Surrogate-model predictions

Within ML-predicted r²SCAN+rVV10, Fm-3m Rb2SnCl6(110) on top of Pnma Sb2Se3(100) is found to have a separation work of 0.19 J m⁻².
P21/c MoO2(010) on top of Fm-3m Rh(111) was studied in ML-predicted r²SCAN+rVV10, where its separation work equals 2.18 J m⁻².
Within ML-predicted r²SCAN+rVV10, the HfSiO4(100)–Os(0001) interface (remark: this method failed a lab check: a work of adhesion's change between two substrates) is found to have an ideal work of separation (W_sep) of 1.09 J m⁻².
Within ML-predicted r²SCAN+rVV10, I4/mmm HfH2(112) on top of F-43m LiAlSi(110) (remark: this method failed a lab check: work of separation) is found to have a separation work of 1.65 J m⁻².